Estimates for ideal, clean interfaces

I-4 Zr3Te(110) on Pm-3m BaMoO3(110) by estimated r2SCAN+rVV10 => ideal work of separation (W_sep) 3.1 J/m^2
titanium monoboride (001) (Pnma)/rubidium germanium iodide (100) (Pm-3m) junction by estimated r2SCAN+rVV10 (remark: this method failed a lab check: work of separation) => ideal work of separation (W_sep) 1.7 J/m^2
MnPd(001) (P4/mmm)/YPd3(100) (Pm-3m) junction by estimated r2SCAN+rVV10 => ideal work of separation (W_sep) 4.3 J/m^2
Fm-3m Pb(100) on Fm-3m YB12(110) by estimated r2SCAN+rVV10 => ideal work of separation (W_sep) 1.5 J/m^2
Ti3AlC(110) (Pm-3m)/zirconium monosilicide (001) (Cmcm) junction by estimated r2SCAN+rVV10 => ideal work of separation (W_sep) 3.4 J/m^2
vanadium(110) (Im-3m)/lanthanum hafnate (110) (Fd-3m) junction by estimated r2SCAN+rVV10 (remark: this method failed a lab check: work of separation) => ideal work of separation (W_sep) 1.5 J/m^2
iridium(111) (Fm-3m)/CuAu(001) (P4/mmm) junction by estimated r2SCAN+rVV10 => ideal work of separation (W_sep) 4.2 J/m^2
copper dialuminide (110) (I4/mcm)/Ba3As2O8(0001) (R-3m) junction by estimated r2SCAN+rVV10 (remark: this method failed a lab check: work of separation) => ideal work of separation (W_sep) 0.8 J/m^2
manganese bismuth (10-10) (P6_3/mmc)/lithium(110) (Im-3m) junction by estimated r2SCAN+rVV10 => ideal work of separation (W_sep) 1.5 J/m^2
platinum(111) (Fm-3m)/Ca2AsI(0001) (R-3m) junction by estimated r2SCAN+rVV10 (remark: this method failed a lab check: work of separation) => ideal work of separation (W_sep) 0.8 J/m^2
tantalum(V) nitride (110) (Cmcm)/bismuth metasilicate (100) (Cmc2_1) junction by estimated r2SCAN+rVV10 => ideal work of separation (W_sep) 1.7 J/m^2
Ta3Al2C(100) (P4_132)/magnesium ditelluride (100) (Pa-3) junction by estimated r2SCAN+rVV10 (remark: this method failed a lab check: work of separation) => ideal work of separation (W_sep) 2.1 J/m^2
Im-3m Li(110) on Pm-3m Ca3BiN(110) by estimated r2SCAN+rVV10 (remark: this method failed a lab check: work of separation) => ideal work of separation (W_sep) 1.1 J/m^2
YIr2(110) (Fd-3m)/sodium selenide (110) (Fm-3m) junction by estimated r2SCAN+rVV10 (remark: this method failed a lab check: work of separation) => ideal work of separation (W_sep) 1.3 J/m^2
indium monotelluride (100) (Fm-3m)/strontium sulfide (100) (Fm-3m) junction by estimated r2SCAN+rVV10 (remark: this method failed a lab check: work of separation) => ideal work of separation (W_sep) 0.7 J/m^2
tungsten(111) (Pm-3n)/GST(0001) (P-3m1) junction by estimated r2SCAN+rVV10 (remark: this method failed a lab check: work of separation) => ideal work of separation (W_sep) 3.1 J/m^2
cobalt(0001) (P6_3/mmc)/molybdenum disilicide (110) (I4/mmm) junction by estimated r2SCAN+rVV10 => ideal work of separation (W_sep) 4.2 J/m^2
I-4 Zr3Te(100) on Im-3m Li(110) by estimated r2SCAN+rVV10 => ideal work of separation (W_sep) 1.5 J/m^2
Pm-3m Ti3InN(111) on Pbcn BiVO4(001) by estimated r2SCAN+rVV10 (remark: this method failed a lab check: work of separation) => ideal work of separation (W_sep) 3 J/m^2
Al(001) on PdSi(111) (MnP structure) by estimated r2SCAN+rVV10 (remark: this method has passed no lab check, and failed one on pairs that react) => separation work 2.4 J/m^2
xenon(110) (Fm-3m)/cadmium germanium arsenide (100) (I-42d) junction by estimated r2SCAN+rVV10 => ideal work of separation (W_sep) 0.2 J/m^2
titanium cobalt antimonide (110) (F-43m)/xenon tetrafluoride (10-2) (P2_1/c) junction by estimated r2SCAN+rVV10 => ideal work of separation (W_sep) 4 J/m^2
cobalt monoboride (210) (Pnma)/ceria(110) (Fm-3m) junction by estimated r2SCAN+rVV10 (remark: this method failed a lab check: work of separation) => ideal work of separation (W_sep) 1.8 J/m^2
TiIr3(110) (Pm-3m)/silicon carbide (110) (F-43m) junction by estimated r2SCAN+rVV10 (remark: this method failed a lab check: work of separation) => ideal work of separation (W_sep) 4.1 J/m^2
Pm-3m PrMg(110) on Pnma SrGd2O4(001) by estimated r2SCAN+rVV10 (remark: this method failed a lab check: work of separation) => ideal work of separation (W_sep) 1.5 J/m^2
Ge2ON2(110) (Cmc2_1)/zinc thiogallate (100) (I-4) junction by estimated r2SCAN+rVV10 => ideal work of separation (W_sep) 0.6 J/m^2
Im-3m Ir3Ge7(100) on P4/nmm CaHBr(001) by estimated r2SCAN+rVV10 (remark: this method failed a lab check: work of separation) => ideal work of separation (W_sep) 0.3 J/m^2
Cu3Au(100) (Pm-3m)/hafnium oxide (110) (Fm-3m) junction by estimated r2SCAN+rVV10 (remark: this method failed a lab check: work of separation) => ideal work of separation (W_sep) 1.4 J/m^2
Ti3InN(100) (Pm-3m)/hafnium diboride (0001) (P6/mmm) junction by estimated r2SCAN+rVV10 => ideal work of separation (W_sep) 4.8 J/m^2
antimony(0001) (R-3m)/cobalt aluminate (111) (Fd-3m) junction by estimated r2SCAN+rVV10 (remark: this method failed a lab check: work of separation) => ideal work of separation (W_sep) 0.7 J/m^2
copper(111) (Fm-3m)/HoMg(110) (Pm-3m) junction by estimated r2SCAN+rVV10 => ideal work of separation (W_sep) 2.8 J/m^2
tantalum(100) (Im-3m)/scandium vanadate (101) (I4_1/amd) junction by estimated r2SCAN+rVV10 (remark: this method failed a lab check: work of separation) => ideal work of separation (W_sep) 2.4 J/m^2